These calculated values have been blurred a little, so none is exact

corundum (alumina), calcium–carbon complex (Ca_{Al}–C_{Al}) by approximate HSE06 (remark: C_Al–Ca_Al(-4) has rearranged away from the named sites; the host may rearrange around C_Al–Ca_Al(-4); C_Al–Ca_Al(-4) may not be converged) -> E(3−/4−) - E_VBM 6.99 eV
baddeleyite-type hafnium oxide, nitrogen–hydrogen complex (Nᵢ–Hᵢ) by approximate HSE06 (remark: H_i–N_i can rearrange into a lower defect) -> E(2+/0) - E_VBM 2.11 eV